interface between Nb3Si and amorphous Al2O3, interfacial oxygen 4.5 nm⁻² | ML-r²SCAN (remark: a learned potential made the glass) | unrelaxed work of separation: 2.45 J m-2
interface between CdPt and amorphous SiO2 | ML-r²SCAN (remark: a learned potential made the glass) | unrelaxed work of separation: 0.40 J m-2